Estimates, from a fitted model

# ML-estimated volume per atom [Å³]; ML-estimated Young modulus [GPa]; ML-estimated heat of formation [eV atom⁻¹]; ML-estimated thermal conductivity [W/m·K]; ML-estimated bulk modulus [GPa]
DyFeSi0.2Ge1.8O7 = 12.0 158 -2.44 3.7 140
YbIn8Ni4 = 19.0 117 -0.29 26 90
Ag6MnS4 = 19.4 43.0 -0.30 0.37 62
CeGa2Pt3 = 18.0 164 -0.90 22 150
RbNaN2O6 = 14.8 26.3 -1.00 1.4 21
Na5Mo21S23 (P63/m) = 19.2 67 -0.82 2.7 53
CsGdGeTe4 = 37 23.8 -0.96 0.59 17
BaAg2FeF7 (Imma) = 14.9 47.1 -2.52 0.78 53
Rb3AlGe2O7 = 16.9 69 -2.33 1.5 55
Sn2ErMoSe6 = 25 52 -0.87 0.9 41
AgAsS3 (R-3) = 22 28.0 -0.13 0.74 22
Nd4Se3Br6 = 30 44.2 -2.22 0.78 36
CuSe1.5S3.5Cl3N2 = 23 16.3 0.01 1.3 13
BaCr2H4O9 (P2_1/c) = 12.2 36.4 -1.71 1.7 32
CuGaW2O8 = 11.0 147 -1.98 2.5 160
Hf5Ga2.55P0.45 = 19.1 181 -0.62 6.3 130
KFeH4Cl3O2 (Pcca) = 15.3 29.5 -1.31 1.3 23
TiH8Br6N2 = 16.9 16.8 -0.77 1.2 12
YTi2 = 22 77 -0.03 11 72
FeNb3Se6 = 19.8 114 -0.91 2.2 77
Zn16W (Cmcm) = 14.9 119 -0.02 31 90
Sr0.0021Ca0.006Mg0.0119Zn0.97Fe0.01CO3 = 9.5 135 -1.71 3.4 130
Eu2RhN2 = 16.9 120 -0.97 4.0 100
KBAs2H4O9 = 11.6 52 -1.61 1.7 31